Machine-learning estimates for materials that may not exist (not simulated directly)

| formula | symmetry | functional | predicted band gap [eV] |
|---|---|---|---|
| Sc2PdAu | Fm-3m | ML-r2SCAN meta-GGA | 0.0 |
| CsF2 | Pna2_1 | ML-r2SCAN meta-GGA | 2.6 |